Surrogate-model predictions

crystal  method  work of separation [J/m2]
tetragonal Nb3Si2 (110) on orthorhombic W2C (101)  ML-estimated r²SCAN+rVV10  4.6